Machine-learning estimates for known or invented materials:

Calculations on the (10-1) surface of Ba2Sr2LaS3O9F7 (space group P21/m) with ML-r²SCAN yield a specific surface energy of 0.44 J/m^2. With ML-r²SCAN, we obtain for Pa$_{2}$Fe$_{3}$Rh$_{8}$Al$_{3}$(211) (space group Pm$\bar{3}$m) a specific surface energy of 1.83 J/m^2. Calculations on SbI$_{3}$Cl$_{8}$(010) (space group P$\bar{1}$) with ML-r2SCAN+rVV10 yield a specific surface energy of 0.13 J/m^2. Calculations on Ge$_{2}$TaO$_{2}$N(010) (space group Amm2) with ML-GGA-PBEsol yield a specific surface energy of 0.51 J/m^2. Calculations on NaRbMnF$_{4}$(001) (space group P4/nmm) with ML-r2SCAN+U+rVV10 yield a specific surface energy of 0.38 J/m^2. With ML-r2SCAN+rVV10, we obtain for BaInI$_{2}$F(102) (space group P4/nmm) a specific surface energy of 0.28 J/m^2. With ML-r2SCAN+rVV10, we obtain for NbRu$_{3}$SnGa$_{3}$(11$\bar{2}$0) (space group R3) a specific surface energy of 2.11 J/m^2. Calculations on Y$_{3}$Co$_{2}$Si$_{3}$(131) (space group Cmcm) with ML-r²SCAN yield a specific surface energy of 1.44 J/m^2.